# ML estimates for materials that may not exist (not calculations)

amorphous As25La23Ga14Te38 by ML-r²SCAN (remark: a learned potential made the glass) -> static k value 22.8
amorphous Ga$_2$O$_3$-ZnO-SiO$_2$-GeO$_2$ (molar ratio 32.5:37.1:17.2:13.2) by ML-r2SCAN+rVV10 (remark: a learned potential made the glass) -> tensile modulus 92 GPa